{"compound": "CaZn2As2", "space_group": "R3c", "system": "Zn on Ca's site, in the growth that favours it most", "method": "ML-r2SCAN with HSE06 band edges", "remark": "further charges may be stable", "formation energy (EF = Eg/2) [eV]": 0.72}
{"compound": "HgGa2O4", "space_group": "P4122", "system": "Hg vacancy, in the growth that favours it most", "method": "ML-r2SCAN with HSE06 band edges", "remark": "further charges may be stable", "formation energy (EF = Eg/2) [eV]": 2.95}